Estimates from a network trained on simulations

crystal & symmetry & system & theory & result \\
\hline
Ba2ThCu2S5 & C2/m, monoclinic & temperature: 300 & ML-r²SCAN+rVV10 & lattice contribution to the thermal conductivity at room temperature (directional average, single isotope per element, r2SCAN + BTE) 2.28 W/m·K \\
ordered GaAs0.25P0.75 & I-42m, tetragonal & temperature: 300 & ML-r²SCAN+rVV10 & lattice contribution to the thermal conductivity at room temperature (directional average, single isotope per element, r2SCAN + BTE) 54 W/m·K \\
TlCr3SiSe5S2 & P-1, triclinic & - & ML-r²SCAN & lattice contribution to the thermal conductivity at room temperature (directional average, single isotope per element, r2SCAN + BTE) 1.21 W/m·K \\
Ba4SiTeSe & I212121, orthorhombic & temperature: 300 & ML-r²SCAN+rVV10 & lattice contribution to the thermal conductivity at room temperature (directional average, single isotope per element, r2SCAN + BTE) 1.13 W/m·K \\
ThRuH6 & R-3m, rhombohedral & - & ML-r²SCAN+rVV10 & lattice contribution to the thermal conductivity at room temperature (directional average, single isotope per element, r2SCAN + BTE) 10.5 W/m·K \\
SrAgScS3 & P21/m & temperature: 300 & ML-r²SCAN+rVV10 & lattice contribution to the thermal conductivity at room temperature (directional average, single isotope per element, r2SCAN + BTE) 1.47 W/m·K \\
Mg3Ga2In12S24 & I-4m2, tetragonal & at 300 K & ML-r²SCAN & κL (isotopically pure) 3.3 W/m·K \\
Sr2GaSbS5 & Pnma, orthorhombic & at 300 K & ML-r²SCAN+rVV10 & κL (isotopically pure) 1.54 W/m·K \\
CeHo14V4Te7O26 & Pnc2, orthorhombic & at 300 K & ML-r²SCAN & κL (isotopically pure) 2.83 W/m·K \\
MgSb2O6 (magnesium antimonate) & P42/mnm, tetragonal & at 300 K & ML-r²SCAN+U & κL (isotopically pure) 30.8 W/m·K \\
KCa3SbO6 & R-3c, rhombohedral & at 300 K & ML-r²SCAN & κL (isotopically pure) 4.1 W/m·K \\
Li3Nb2I6Br3 & P212121 & at 300 K & ML-r²SCAN+rVV10 & κL (isotopically pure) 0.69 W/m·K \\
YP3N4 & Cm, monoclinic & - & ML-r²SCAN & lattice contribution to the thermal conductivity at room temperature (directional average, single isotope per element, r2SCAN + BTE) 12.2 W/m·K \\
CaPbGeO5 & P-1 & temperature: 300 & ML-r²SCAN & lattice contribution to the thermal conductivity at room temperature (directional average, single isotope per element, r2SCAN + BTE) 2.17 W/m·K \\
K2AgAlAs2 & Ibam, orthorhombic & temperature: 300 & ML-r²SCAN+rVV10 & lattice contribution to the thermal conductivity at room temperature (directional average, single isotope per element, r2SCAN + BTE) 1.29 W/m·K \\
Tc3PtO6 & R3 & at 300 K & ML-r²SCAN+U & κL (isotopically pure) 19.3 W/m·K \\